Note: every value here is a machine-learned estimate of the named method's result; none was calculated or measured. Some random noise has been added.

Going by ML-r2SCAN, the segregation energy for the YC2 (relaxed from COD 1532420)/Si(110) heterointerface hosting a single F interstitial (remark: an idealized interface) should be -2.3 eV.
Entry for Cr at an interstitial site at the Yb (fcc)/Si(111) interface (remark: an idealized interface): ML-r2SCAN dopant segregation energy = -0.6 eV.
We report the ML-r2SCAN best-site segregation energy (interface minus semiconductor interior) for a single C atom replacing Si where Cd (hcp) meets Si(001) (remark: an idealized interface) as -0.20 eV.
This section concerns the F_i defect at the boundary between SiGe(110) and a film of V3Ge (relaxed from COD 1538974) (remark: an idealized interface), whose bulk-to-interface transfer energy (dopant energy at the best interface site minus that in the semiconductor) in ML-r2SCAN is -0.7 eV.
ML-r2SCAN puts the segregation energy (final minus initial energy as the dopant leaves the semiconductor interior for the best interface site) for a substitutional In atom where CaSi meets Ge(110) (remark: an idealized interface) at about -0.1 eV.
Our ML-r2SCAN estimate of the dopant segregation energy for Se on the Si sublattice at the interface that Si(001) forms with Ta2AlC (remark: an idealized interface) is -2.2 eV.
ML-r2SCAN predicts the segregation energy (negative when the best interface site is more stable than a site inside the semiconductor) for an extra Ru atom between lattice sites at the interface that Si(001) forms with TiNi2Ga (relaxed from COD 1522461) (remark: an idealized interface) to be -2.7 eV.
When a single Be atom replacing Si sitting between the ScIr (relaxed from COD 1537629) film and the Si(110) surface (remark: an idealized interface) is treated with ML-r2SCAN, the best-site segregation energy (interface minus semiconductor interior) is -0.92 eV.
The table lists the ML-r2SCAN energy of segregation (dopant at the optimal interface site minus dopant in the semiconductor) for a substitutional In atom at the SiGe(001) face beneath a layer of Sr5Si3 (remark: an idealized interface) as about -0.96 eV.
Method: ML-r2SCAN; property: segregation energy (minimum dopant energy over interface sites minus its energy within the semiconductor); structure: Cl at an interstitial site at the buried interface of W-covered Si(110) (remark: an idealized interface); value: -2.1 eV.
Our ML-r2SCAN estimate of the bulk-to-interface segregation energy for interstitial C at the buried interface of Ta2Ni-covered Si(111) (remark: an idealized interface) is -2.2 eV.
Evaluating the segregation energy (energy change on moving the dopant from inside the semiconductor to its most stable interface site) for Mn at an interstitial site at the interface of Mo2C on SiGe(001) (remark: an idealized interface) with ML-r2SCAN gives -3.1 eV.
